Estimates for ideal, clean interfaces

Task: estimate the ML-estimated r2SCAN+rVV10 result for rhombohedral RbNdO2(10-14) on a cubic ZnS(110) substrate.
Answer: ideal work of separation 0.6 J/m^2

Q: What does ML-estimated r2SCAN+rVV10 give for rhombohedral KLaTe2(10-14) on a cubic LiI(100) substrate?
A: The ideal work of separation is 0.3 J/m^2.

Task: estimate the ML-estimated r2SCAN+rVV10 result for orthorhombic Cr3C(010) on a monoclinic SrGa4O7(110) substrate (remark: this method failed a lab check: work of separation).
Answer: ideal work of separation 2.7 J/m^2

Q: What does ML-estimated r2SCAN+rVV10 give for tetragonal RuO2(100) on an orthorhombic YF3(111) substrate (remark: this method failed a lab check: work of separation)?
A: The ideal work of separation is 0.8 J/m^2.

Q: What does ML-estimated r2SCAN+rVV10 give for hexagonal AlTi4N3(0001) on a hexagonal Ti3Al(0001) substrate?
A: The ideal work of separation is 5.1 J/m^2.

Task: estimate the ML-estimated r2SCAN+rVV10 result for tetragonal PtS(101) on a tetragonal MgF2(100) substrate.
Answer: ideal work of separation 0.5 J/m^2

Task: estimate the ML-estimated r2SCAN+rVV10 result for cubic Au(111) on an orthorhombic PtF4(100) substrate (remark: this method failed a lab check: work of separation).
Answer: ideal work of separation 1.1 J/m^2